| Crystal | Symmetry | Theory | Remark | Result |
|---|---|---|---|---|
| Ca8S7 | Fm-3m | ML-HSE | - | predicted VBM–CBM gap 0.04 eV |
| rhombohedral Sb2TeSe2(0001)/cubic GaSb(111)A heterointerface | - | ML-r2SCAN+rVV10 with HSE06 band edges | - | Ev(Sb2TeSe2) - Ev(GaSb) -0.85 eV |
| amorphous WO3-ZnO-PbO (30 mol% ZnO and 25 mol% PbO, balance WO3) | - | ML-r2SCAN+rVV10 | a learned potential made the glass | formation energy per atom (E_form) -2.04 eV atom⁻¹ |
| Hf2Pt3 | C2/m | ML-r²SCAN | - | formation enthalpy -1.18 eV atom⁻¹ |
| La4Hf2ZrSeO15 | C2 | ML-r2SCAN+rVV10 | without LO-TO splitting | maximum zone-center phonon frequency (no LO-TO splitting) 756 cm⁻¹ |
| FrGeCl3(201) slab | Pna21 | ML-r2SCAN+rVV10 | - | surface energy 0.19 J/m2 |
| amorphous ZnO-Ga2O3-SnO2-WO3 (20.5 mol% SnO2, 19.3 mol% WO3 and 13.6 mol% Ga2O3, balance ZnO) | - | ML-r2SCAN+rVV10 | a learned potential made the glass | formation energy per atom (E_form) -1.87 eV atom⁻¹ |
| TlSi3SbTe5(101) slab | Cm | ML-r2SCAN+rVV10 | - | surface energy 0.33 J/m2 |
| Ca3La9Ga3GeS22 | P4/mmm | ML-r²SCAN | - | εs 22.8 |
| β-(InxGa1−x)2O3 (x = 0.25)/β-(AlxIn1−x)2O3 (x = 0.75) heterojunction, (−201) orientation, at the in-plane lattice constant of β-Ga2O3 | - | an ML model of a dielectric-dependent hybrid + spin-orbit coupling | this method failed a lab check | Ec(β-Al1.5In0.5O3) - Ec(β-In0.5Ga1.5O3) 1.16 eV |
| CsTlFe7Au36 | P31m | ML-r²SCAN | - | shear modulus of elasticity 16.5 GPa |
| amorphous C31N48Nb21 (3.053 g/cm3) | - | ML-r2SCAN+rVV10 | a learned potential made the glass | elastic modulus 351 GPa |
| Hf3Zr6Fe2WO2 | P4/nmm | ML-r²SCAN | - | shear modulus of elasticity 75 GPa |
| Fe4Co2Si9(20-21) slab | P-62m | ML-r²SCAN | - | surface energy 1.90 J/m2 |
| Cu2MgTiO4 | Pmn21 | ML-r²SCAN | - | high-frequency dielectric constant 5.38 |
| SrxPb1−xTiO3 (x = 0.5)/KxNa1−xSbO3 (x = 0.5) heterojunction, (001) orientation, at the in-plane lattice constant of BaSn0.5Ge0.5O3 | - | an ML model of a dielectric-dependent hybrid + spin-orbit coupling | this method failed a lab check | Ec(K0.5Na0.5SbO3) - Ec(Sr0.5Pb0.5TiO3) -1.93 eV |